Surrogate-model predictions

Within surrogate HSE06, the As-F pair (As_Hf–F_i) in baddeleyite-type hafnia is found to have an E_bind for Fermi level at the host's own trapped hole's level (energy cost of separating the pair) of 0.08 eV.
Within estimated HSE06, the Al-Pd pair (Al_Si–Pd_Si) in 4H-silicon carbide is found to have an E_bind for Al_Si′ + Pd_Si′′ ⇌ (Al_Si-Pd_Si)′′′ (energy cost of separating the pair) of -0.83 eV.
Within ML-HSE06, Ba on Zr's site next to interstitial H in monoclinic ZrO2 (P21/c) is found to have an E_bind for neutral pair from neutral constituents (energy cost of separating the pair) of 3.84 eV.
Within estimated HSE06, the Au-Ni pair (Au_Si–Ni_i) in diamond cubic silicon is found to have an E_bind for Au_Si× + Ni_i× ⇌ (Au_Si-Ni_i)× (energy cost of separating the pair) of 0.64 eV.
The Cd-La pair (Cd_Al–La_Al) in sapphire (aluminum oxide) was studied in ML-predicted HSE06, where its E_bind for Cd_Al• + La_Al• ⇌ (Cd_Al-La_Al)•• (energy cost of separating the pair) equals 0.4 eV.
Within ML-HSE06, the Sr-O pair (Sr_Hf–O_i) in HZO (HfZrO4) (Pc, No. 7) (ordered mixed crystal) is found to have an E_bind for Sr_Hf× + O_i× ⇌ (Sr_Hf-O_i)× (energy cost of separating the pair) of 1.46 eV.